These calculated values have been blurred a little, so none is exact

| crystal | case | theory | remark | binding energy (positive if they attract) (Sn_Si(0) + Ni_i(0) → Sn_Si–Ni_i(0)) [eV] |
|---|---|---|---|---|
| Si (elemental silicon) | tin-nickel pair (Sn_Si–Ni_i) | approximate HSE06 hybrid DFT | Sn_Si–Ni_i(0) is lower with its parts further apart | -0.27 |